Surrogate-model predictions for real and hypothetical materials (not first-principles results)

ML-r2SCAN+rVV10 run on ZnBi4Te4Au (space group P2_1/m, No. 11) finished: plasma frequency ω_p = 3.0 eV
ML-r²SCAN run on Au6Cu6La (space group Immm, No. 71) finished: plasma frequency ω_p = 4.7 eV
ML-r²SCAN run on CaRu2GeN (space group Cmcm) finished: plasma frequency ω_p = 3.5 eV
ML-r²SCAN run on Zr2RhHf6 (space group P-62m, No. 189) finished: plasma frequency ω_p = 3.4 eV
ML-r2SCAN+rVV10 run on La3AlPN (space group P21/m) finished: plasma frequency ω_p = 1.8 eV
ML-r²SCAN run on LaMgGa3 (space group I-4m2) finished: plasma frequency ω_p = 3.9 eV
ML-r2SCAN, from the Fermi surface run on CuIrGa (space group Imma, No. 74) finished: average plasma frequency = 5.1 eV
ML-r²SCAN run on Ti9N11 (space group P2/m, No. 10) finished: plasma frequency ω_p = 3.0 eV
ML-r²SCAN run on La2Si4Ni21Ge7 (space group P4/mmm) finished: plasma frequency ω_p = 2.7 eV
ML-r²SCAN run on CaMg4Sc3Pd8 (space group P-3m1) finished: plasma frequency ω_p = 5.3 eV
ML-r²SCAN run on Au5Pt4P (space group Amm2, No. 38) finished: plasma frequency ω_p = 5.0 eV
ML-r²SCAN run on RuCoFeV (space group Pmmm, No. 47) finished: plasma frequency ω_p = 4.7 eV